Neural-network predictions for known or invented materials (not first-principles results).

With ML-r²SCAN+rVV10, we obtain for Fm-3m LaTe(100)/Cmcm BaZnOS(010) (remark: this method failed a lab check) an ideal work of separation of 0.53 J m-2.
With ML-r²SCAN+rVV10, we obtain for Ba9Th3Ta2Cu6Se24 (P-1) an electron band mass of 2.33 m_e.
Calculations on MgRb2SiS4 (P1, No. 1) with ML-DFT-r2SCAN yield a high-frequency dielectric constant ε_∞ of 3.43.
With ML-DFT-r2SCAN, we obtain for a-Si–Al–O–N (23.4 at.% Si, 19.2 at.% Al, 21.3 at.% O and 36.2 at.% N) (remark: a learned potential made the glass) a low-frequency dielectric constant of 8.6.
With ML-HSE06 + spin-orbit coupling, we obtain for AlAs0.4375Sb0.5625/In0.375Al0.625As0.125Sb0.875 on In0.875Al0.125As(001) (remark: this method failed a lab check) a ΔE_c (In0.375Al0.625As0.125Sb0.875 relative to AlAs0.4375Sb0.5625) of 0.22 eV.
Calculations on C26H24N2O10S2Zn (P-1, No. 2) with ML-r²SCAN+rVV10 yield a shear modulus of elasticity of 7.6 GPa.
Calculations on Pbca ZnSb(100) on P42/nmc ZrO2(101) with ML-r²SCAN+rVV10 (remark: this method failed a lab check) yield an ideal work of separation of 0.50 J m-2.
With ML-HSE06 + spin-orbit coupling, we obtain for InxGa1−xAs (x = 0.6875)/Hg0.25Zn0.125Mg0.625Se, strained to InP (110) (remark: this method failed a lab check) a ΔE_v (In0.6875Ga0.3125As relative to Hg0.25Zn0.125Mg0.625Se) of 1.17 eV.
Calculations on a substitutional Si impurity at the O site (Si_O) in HfCa2O4 (Pbam, No. 55) with an ML model of the study of a defect (r²SCAN, against HSE06's band edges) (remark: further charges may be stable) yield a formation energy of the defect with the Fermi level at mid-gap, under growth conditions that favour it of 3.66 eV.
Calculations on Ti2Si3 (Immm) with ML-DFT-r2SCAN yield an α_V/3 at 300 K of 9.0 10⁻⁶/K.
With ML-DFT-r2SCAN, we obtain for the (011) surface of Cs2S3O6 (Pnma) an IP of 5.46 eV.
Calculations on Al7AgGd8O24 (R3, No. 146) with ML-DFT-HSE06 yield an estimated bandgap of 1.80 eV.
Calculations on Co2O (Fddd, No. 70) with ML-DFT-r2SCAN yield an estimated bandgap of 0.00 eV.
With ML-DFT-r2SCAN, we obtain for a Rh3La(0001) slab (P63/mmc, No. 194) a γ_surf of 1.59 J m-2.
Calculations on F-43m AlP(111)A/F-43m ZnTe(110) with ML-r²SCAN+rVV10 (remark: this method failed a lab check) yield an ideal work of separation of 0.86 J m-2.
With ML-r²SCAN+rVV10 with HSE06 band edges, we obtain for P63/mmc Co(10-10) on F-43m CdTe(110) (remark: this method failed a lab check) a Schottky barrier height for electrons of 0.02 eV.
Calculations on the a-SiO2/samarium oxide/a-HfO2 heterostructure with ML-DFT-r2SCAN (remark: a learned potential made the glass; this method failed a lab check; the HfO2 is largely crystalline) yield a Vth change of -0.492 V.
With ML-DFT-r2SCAN, we obtain for ScPt3 on top of InGaAs2(001) a specific interfacial energy of 0.67 J m-2.
With ML-DFT-r2SCAN, we obtain for ScPdCdO4 (C2/c, No. 15) (remark: without LO-TO splitting) a highest Γ-point phonon frequency of 621 cm^-1.
Calculations on AgInP2O7 (silver indium diphosphate) (P21/c, No. 14) with ML-DFT-r2SCAN yield an enthalpy of formation of -2.06 eV atom⁻¹.
Calculations on a Mg5BaP4(10-13) slab (P-3m1, No. 164) with ML-r²SCAN+rVV10 yield a γ_surf of 0.77 J m-2.
Calculations on antisite Mo on the In sublattice (Mo_In) in In2Mo3O12 (indium molybdate) (Pbcn, No. 60) (in the growth that favours it most) with ML-r²SCAN with HSE06 band edges (remark: further charges may be stable) yield an E_form (E_F at midgap) of 0.72 eV.
Calculations on a CrTiAs(021) slab (Cmcm, No. 63) with ML-DFT-r2SCAN yield a work function φ of 3.79 eV.
Calculations on Ga3CuTh2 (Cmmm, No. 65) with ML-r²SCAN+rVV10 yield a bulk modulus of 96 GPa.
With ML-DFT-r2SCAN, we obtain for Sc2CaTe4 (P-1, No. 2) an optical dielectric constant calculated with r2SCAN of 9.1.
With ML-DFT-HSE06, we obtain for Mo2CaBaO8 (I-4m2, No. 119) an enthalpy of formation of -2.50 eV atom⁻¹.
Calculations on the (0001) surface of Be4Si2C5 (P-3m1) with ML-DFT-r2SCAN yield a NH3 adsorption energy (r2SCAN) of -1.11 eV.
Calculations on Sb on Pt's site in Zn2PtSe4 (Pnma) with ML-DFT-HSE06 (remark: further charges may be stable) yield a (1-/0) thermodynamic transition level above the valence band edge of 1.00 eV.
Calculations on an a-Mg0.6Hf0.4O1.4 gate dielectric on 4H-SiC with ML-r²SCAN with hybrid band edges, after melting in r²SCAN (remark: this method failed a lab check) yield a ΔE_c (Mg0.6Hf0.4O1.4 minus 4H-SiC) of 0.53 eV.
With ML-r²SCAN+rVV10, we obtain for Sn3TeS2 (P21/m, No. 11) an electron band mass of 0.28 m_e.
Calculations on HgxMg1−xSe (x = 0.75)/GaAs, strained to Al0.25Ga0.75As (001) with ML-HSE06 + spin-orbit coupling (remark: this method failed a lab check) yield a ΔE_v (Hg0.75Mg0.25Se relative to GaAs) of -0.20 eV.
With ML-HSE06 + spin-orbit coupling, we obtain for In0.875Al0.125P0.25Sb0.75/Hg0.1875Cd0.125Mg0.6875Se, strained to InP (001) (remark: this method failed a lab check) a ΔE_c (Hg0.1875Cd0.125Mg0.6875Se relative to In0.875Al0.125P0.25Sb0.75) of -0.13 eV.